# Estimates from a network trained on simulations for known or invented materials

We ran ML-r2SCAN+U on Ca2MoSnO6 (P4/mmm, No. 123) and found that its band gap pressure coefficient is -3 meV/GPa.
When C16H8Cl2Mg2N4O2 (P-1, No. 2) is calculated with ML-r2SCAN+rVV10, the band gap pressure coefficient is -63 meV/GPa.